Recall: the ML-estimated highest Γ-point phonon frequency of ZnGeSb2 is 211 cm⁻¹.

It is known that Bi2Sn2O7 (bismuth stannate) has an ML-estimated highest phonon frequency of 708 cm⁻¹.